To the reader: each result here is what a machine-learned model estimates the named functional would give, not a calculation or measurement. Some random noise has been added.

Question: For a single scandium interstitial located at the Si (001)/Co (hcp) boundary (remark: an idealized interface), what is the dopant segregation energy (best interface site relative to the semiconductor interior, negative if the interface is preferred) in estimated r²SCAN? Answer: -2.85 eV.
In the estimated r²SCAN description of the Ir (111)/ZrO2 (001) (baddeleyite type) junction incorporating an amount of chromium equivalent to 1/2 ML (remark: not checked against measurements), the separation energy per unit area (after relaxation, impurity kept on the side that minimizes the energy) is 2.0 J/m^2.
If estimated HSE06 is used for the Bi_Zr–Na_Zr complex in baddeleyite (ZrO2), the resulting binding energy (neutral pair from neutral constituents, positive = bound) is about 3.8 eV.
Estimated segregation energy per atom (most stable interface position minus a position inside the semiconductor) for the Si_Ge substitutional defect at the Ge (110) face beneath a layer of ZrSi (remark: an idealized interface) (estimated r²SCAN): -0.29 eV.
Using estimated HSE06, we find that the pairing energy (energy cost of separating the pair) for neutral pair from neutral constituents for the ruthenium-nitrogen pair (Ru_i–N_As) in B3 aluminum arsenide is 1.3 eV.
Note that the estimated r²SCAN best-site segregation energy (interface minus semiconductor interior) for the manganese interstitial at the boundary between Si (001) and a film of amorphous Si0.7Ge0.3O2 (remark: an idealized interface; a learned potential made the glass) is 0.0 eV.
For the E_bind for neutral pair from neutral constituents (energy cost of separating the pair) of interstitial Cr next to interstitial Cu in diamond-cubic Ge (Fd-3m), estimated HSE06 yields about 0.8 eV.
Note that the estimated HSE06 pairing energy for neutral pair from neutral constituents (positive means attraction) for the Co interstitial neighboring the Mn interstitial in zinc-blende CSi is 2.37 eV.
We report the estimated HSE06 cluster binding energy (isolated neutral vacancy and dopants minus the neutral cluster) for a dopant-vacancy complex of composition CTeV in silicon-I as 3.81 eV.
The predicted interstitial trapping energy (energy before capture minus energy after, neutral charge states throughout) for the complex formed when a single sodium interstitial joins a vacant site bordered by one Sb in substitutional positions in silicon, using estimated HSE06, is about 2.1 eV.
Evaluating the binding energy (positive means attraction) for neutral defects for Sn on the Hf site adjacent to Mg on the Hf site (SnHf–MgHf) in o-HfO2 (Pca21) with estimated HSE06 gives 0.4 eV.
